# Neural-network predictions for real and hypothetical materials (not calculations)

| compound | symmetry | case | functional | remark | result |
|---|---|---|---|---|---|
| melt-quenched amorphous Ga-Te-Ta-O (cation ratio Ga:Te:Ta = 46:27:27) | - | - | ML-r²SCAN+rVV10 | a learned potential made the glass | Young's modulus (Y) 72 GPa |
| Sc2GaSnGe2 | Pmmm | - | ML-r²SCAN | - | formation energy from the elements -0.5 eV atom⁻¹ |
| Mn3F | P63/mmc | - | ML-r²SCAN | - | shear modulus G 39 GPa |
| Ge3AsTe6 | P21/m | (20-3)-oriented surface | ML-r²SCAN+rVV10 | - | surface energy per unit area 0.3 J m⁻² |
| Ge3W2O12 | R-3c | Er-on-W substitution, at the defect's most favorable μ limit | ML-r²SCAN with HSE06 band edges | further charges may be stable | ΔHf (EF = E_VBM + Eg/2) 5.2 eV |
| barium magnesium disilicate | C2/c | P-on-Si substitution, at the defect's most favorable μ limit | ML-r²SCAN with HSE06 band edges | further charges may be stable | ΔHf (EF = E_VBM + Eg/2) -0.2 eV |
| amorphous Fe90Nb10 oxide | - | - | ML-r²SCAN with HSE06's shift | a learned potential made the glass; this method failed a lab check | estimated Tauc-plot optical bandgap 3.9 eV |
| melt-quenched amorphous Al5AsSe4 | - | - | ML-r²SCAN+rVV10 | a learned potential made the glass | formation energy per atom (E_form) -0.7 eV atom⁻¹ |
| GaAs/GaP heterojunction on a (001) GaAs substrate | - | - | ML-HSE06 + SOC | this method failed a lab check | hole barrier from GaAs into GaP 0.3 eV |
| Na16Ta2ON8 | Cm | - | ML-r²SCAN | without LO-TO splitting | highest-frequency Γ mode without LO–TO splitting 813 cm^-1 |
| Sr2MgPd2B2 | P21/m | (001)-oriented surface | ML-r²SCAN | - | electron work function 2.9 eV |
| film of Li2CN2(213) on CoGa(110) | - | - | ML-r²SCAN+rVV10 | this method failed a lab check | W_sep 0.8 J m⁻² |
| NbAl3/AlGaSb2(110) interface | - | - | ML-r²SCAN | - | interfacial energy σ 1.4 J m⁻² |
| zinc gallium selenide | I-4 | (103)-oriented surface | ML-r²SCAN | - | surface energy per unit area 0.6 J m⁻² |
| a-SiO2/(Ga,Nb)Ox/a-HfO2 (interlayer with Ga:Nb = 50:50 and 10.9×10¹⁴ cations cm⁻²) | - | - | ML-r²SCAN | a learned potential made the glass; this method failed a lab check; the HfO2 is largely crystalline | ΔVT 0.00 V |
| Be2PdO3 | P42/mmc | (100)-oriented surface | ML-r²SCAN | - | ionization potential 5.5 eV |